Estimates for ideal, clean interfaces

Y(0001) on MgB-ended MgB2(10−14) (aluminium diboride structure); estimated r²SCAN+rVV10 (remark: this method has passed no lab check, and failed one on pairs that react); W_sep 2.87 J m⁻²